AlPrH6 [R-3m]
functional: ML-DFT-HSE06
optical permittivity ε_opt: 5.48